Estimates for ideal, clean interfaces

Task: estimate the estimated r2SCAN+rVV10 result for R-3 CaPdF6(11-20) on F-43m BeS(110).
Answer: work of separation (WoS) 1 J/m²

Task: estimate the estimated r2SCAN+rVV10 result for the WSi2(110) [I4/mmm]/ZrSi(010) [Cmcm] interface.
Answer: work of separation (WoS) 3.35 J/m²

Q: What does estimated r2SCAN+rVV10 give for Cmcm NaAlF4(010) on F-43m AlSb(110)?
A: The work of separation (WoS) is 0.18 J/m².

Task: estimate the estimated r2SCAN+rVV10 result for the V3B2(110) [P4/mbm]/YB6(110) [Pm-3m] interface.
Answer: work of separation (WoS) 4.81 J/m²

Q: What does estimated r2SCAN+rVV10 give for the Cu(100) [Fm-3m]/Sc2Si2O7(110) [C2/m] interface (remark: this method failed a lab check: work of separation)?
A: The work of separation (WoS) is 0.78 J/m².

Q: What does estimated r2SCAN+rVV10 give for the Sr3As4(110) [Fdd2]/CoCr2O4(100) [Fd-3m] interface?
A: The work of separation (WoS) is 1.85 J/m².

Task: estimate the estimated r2SCAN+rVV10 result for the Bi2O2Se(112) [I4/mmm]/BaSiO3(001) [P212121] interface.
Answer: work of separation (WoS) 0.82 J/m²

Q: What does estimated r2SCAN+rVV10 give for the LaRu2(110) [Fd-3m]/BaO(100) [Fm-3m] interface (remark: this method failed a lab check: work of separation)?
A: The work of separation (WoS) is 1.41 J/m².

Q: What does estimated r2SCAN+rVV10 give for the NiSi(011) [Pnma]/AlGaN2(010) [Pmc21] [wurtzite (10-10)] interface (remark: this method failed a lab check: work of separation)?
A: The work of separation (WoS) is 3.01 J/m².

Q: What does estimated r2SCAN+rVV10 give for P63/mmc Hf(0001) on R-3m CsICl2(10-11) (remark: this method failed a lab check: work of separation)?
A: The work of separation (WoS) is 2.54 J/m².

Q: What does estimated r2SCAN+rVV10 give for the CoSi2(110) [Fm-3m]/BaSb2O6(10-11) [P-31m] interface (remark: this method failed a lab check: work of separation)?
A: The work of separation (WoS) is 1.93 J/m².

Task: estimate the estimated r2SCAN+rVV10 result for the AlNbO4(20-1) [C2/m]/AgScSe2(10-14) [P-3m1] interface.
Answer: work of separation (WoS) 0.93 J/m²

Task: estimate the estimated r2SCAN+rVV10 result for the ScRh3(100) [Pm-3m]/Nb3Sn(100) [Pm-3n] interface.
Answer: work of separation (WoS) 5.08 J/m²

Task: estimate the estimated r2SCAN+rVV10 result for BiOCl(001) (matlockite type) with a Rh(001) overlayer (remark: this method failed a lab check: a work of adhesion's change between two substrates).
Answer: interfacial cleavage energy 0.78 J/m²

Q: What does estimated r2SCAN+rVV10 give for Fm-3m DyH2(110) on I4/mmm Ba2ZrS4(001) (remark: this method failed a lab check: work of separation)?
A: The work of separation (WoS) is 0.88 J/m².

Task: estimate the estimated r2SCAN+rVV10 result for C2/m CuAl(001) on F-43m TiPtGe(100) (remark: this method failed a lab check: work of separation).
Answer: work of separation (WoS) 3.13 J/m²